# Values estimated by a neural network for real and hypothetical materials

Q: What does ML-r2SCAN meta-GGA give for BaSrIn2W2 (P63/mmc)?
A: The best-axis ρλ is 18.4 ×10⁻¹⁶ Ω m².

Task: estimate the ML-r2SCAN meta-GGA result for Rh₅Nb₂ (Cmmm, #65).
Answer: best-axis ρλ 9.6 ×10⁻¹⁶ Ω m²

Q: What does ML-r2SCAN meta-GGA give for Zn₂ZrHfSb₂ (P4/nmm, #129)?
A: The best-axis ρλ is 17.2 ×10⁻¹⁶ Ω m².

Task: estimate the ML-r2SCAN meta-GGA result for WTi₂Mg₃La₂ (Cm, #8).
Answer: best-axis ρλ 19.1 ×10⁻¹⁶ Ω m²

Task: estimate the ML-r2SCAN meta-GGA result for LuIrPtSi2 (P4/nmm).
Answer: best-axis ρλ 14.2 ×10⁻¹⁶ Ω m²

Q: What does ML-r2SCAN meta-GGA give for AlCoZr₄ (P4/mcc, #124)?
A: The best-axis ρλ is 15.0 ×10⁻¹⁶ Ω m².

Q: What does ML-r2SCAN+rVV10 give for In₂Ba₂Sb₂N (P1̄, #2)?
A: The best-axis ρλ is 25.1 ×10⁻¹⁶ Ω m².

Task: estimate the ML-r2SCAN+U result for Nb₂Zr₂SrO₆ (P4/mmm, #123).
Answer: best-axis ρλ 24.4 ×10⁻¹⁶ Ω m²

Task: estimate the ML-r2SCAN meta-GGA result for Zn₂CoBa₂ (C2/m, #12).
Answer: best-axis ρλ 28.1 ×10⁻¹⁶ Ω m²

Q: What does ML-r2SCAN meta-GGA give for Ca2PtAu3Al4 (P-4m2)?
A: The best-axis ρλ is 10.6 ×10⁻¹⁶ Ω m².

Q: What does ML-r2SCAN meta-GGA give for TaAs2Fe3 (P4/mmm)?
A: The best-axis ρλ is 16.1 ×10⁻¹⁶ Ω m².

Q: What does ML-r2SCAN meta-GGA give for Ni₆Mg₆Sr (Immm, #71)?
A: The best-axis ρλ is 10.8 ×10⁻¹⁶ Ω m².

Q: What does ML-r2SCAN meta-GGA give for Pd₄LaBaSb₂ (P6̄m2, #187)?
A: The best-axis ρλ is 13.5 ×10⁻¹⁶ Ω m².

Task: estimate the ML-r2SCAN meta-GGA result for Ra3ZrIr2O9 (P63/mmc).
Answer: best-axis ρλ 225 ×10⁻¹⁶ Ω m²

Task: estimate the ML-r2SCAN+rVV10 result for InTh₆Sb₂Te₃ (C2/m, #12).
Answer: best-axis ρλ 22.7 ×10⁻¹⁶ Ω m²

Task: estimate the ML-r2SCAN meta-GGA result for SnHfCO (R3m, #160).
Answer: best-axis ρλ 16.4 ×10⁻¹⁶ Ω m²

Q: What does ML-r2SCAN meta-GGA give for Fe₄Ga₃In₃Ti₄La₂ (P6̄m2, #187)?
A: The best-axis ρλ is 20.2 ×10⁻¹⁶ Ω m².

Task: estimate the ML-r2SCAN meta-GGA result for Pd₂BaSb₂ (C2/m, #12).
Answer: best-axis ρλ 15.0 ×10⁻¹⁶ Ω m²

Q: What does ML-r2SCAN meta-GGA give for Pd6Al2BGe (R-3)?
A: The best-axis ρλ is 15.0 ×10⁻¹⁶ Ω m².

Task: estimate the ML-r2SCAN meta-GGA result for Ta₄Si₃ (Fmmm, #69).
Answer: best-axis ρλ 15.8 ×10⁻¹⁶ Ω m²

Task: estimate the ML-r2SCAN meta-GGA result for CaZr2Pa3MnCo9 (Pnnm).
Answer: best-axis ρλ 21.4 ×10⁻¹⁶ Ω m²

Q: What does ML-r2SCAN meta-GGA give for HfAu₅Nb₂ (P4/mmm, #123)?
A: The best-axis ρλ is 9.8 ×10⁻¹⁶ Ω m².

Task: estimate the ML-r2SCAN meta-GGA result for MoN (molybdenum mononitride) (P6₃mc, #186).
Answer: best-axis ρλ 14.5 ×10⁻¹⁶ Ω m²

Q: What does ML-r2SCAN meta-GGA give for Zr₁₄Mg₁₆NF₃ (Cm, #8)?
A: The best-axis ρλ is 26.2 ×10⁻¹⁶ Ω m².